These calculated values have been blurred a little, so none is exact

1. wurtzite ZnO (P6_3mc), vacant Zn site: approximate HSE donor ionization energy (+1/0) 2.02 eV
2. monoclinic HfO2 (P2_1/c), Sr-Sr pair (Sr(Hf)–Sr(Hf)): approximate HSE (remark: the host may rearrange around Sr_Hf–Sr_Hf(0); the host may rearrange around Sr_Hf–Sr_Hf(-2)) Ec − ε(0/−2) 3.98 eV
3. Cu2O (Pn-3m), Cl on O's site next to Mg on Cu's site: approximate HSE (remark: Cl_O–Mg_Cu(0) can rearrange into a lower defect; Cl_O–Mg_Cu can rearrange into a lower defect) Ec − ε(0/−1) 0.49 eV
4. corundum (Al2O3), Mg-Hf pair (Mg(Al)–Hf(Al)): approximate HSE Ec − ε(0/−1) 0.73 eV
5. 2H-WS2, tungsten divacancy (Va(W)–Va(W)): approximate HSE (remark: v_W–v_W(-2) may not be converged; v_W–v_W(-3) may not be converged) Ec − ε(−2/−3) 0.33 eV
6. C-type Sc2O3, vacancy-Mg pair (Va(O)–Mg(Sc)): approximate HSE donor ionization energy (+1/0) 1.62 eV
7. wurtzite AlN (P6_3mc), Sc-Ca pair (Sc(Al)–Ca(Al)): approximate HSE Ec − ε(0/−1) 4.5 eV
8. zinc-blende InP (F-43m), N on P's site next to a vacancy of P: approximate HSE Ec − ε(+1/−1) 0.56 eV
9. beta-Si3N4, vacancy-Mg pair (Va(N)–Mg(Si)): approximate HSE Ec − ε(−2/−3) 0.46 eV
10. α-quartz GeO2, Hf-Al pair (Hf(Ge)–Al(Ge)): approximate HSE Ec − ε(0/−1) 3.77 eV